Output of a DFT surrogate for materials that may not exist (not calculations):

Mg<sub>2</sub>Ru<sub>5</sub>GaSi<sub>2</sub> (magnesium ruthenium gallium silicide) (P4/mbm, tetragonal); ML-r²SCAN; G-modulus: 89 GPa
melt-quenched amorphous Ge<sub>18</sub>Si<sub>6</sub>As<sub>19</sub>Te<sub>55</sub>Se<sub>2</sub> (at.%); an ML model of a learned potential; density: 5.0 g/cc
cubic Laves phase EuPt<sub>2</sub>(111); ML-r²SCAN; E<sub>surf</sub>: 1.4 J/m^2
ZnFe<sub>2</sub>Co<sub>3</sub>P<sub>3</sub>F<sub>3</sub> (P-3m1, trigonal); ML-r2SCAN+rVV10; predicted bandgap energy: 0.0 eV